Estimated by a model fitted to DFT

When substitutional fluorine on the oxygen sublattice next to substitutional manganese on the aluminum sublattice in alpha-Al2O3 is calculated with ML-estimated HSE06 (remark: shallow levels aren't counted), the (0/-1) level measured from the valence band maximum is 6.88 eV.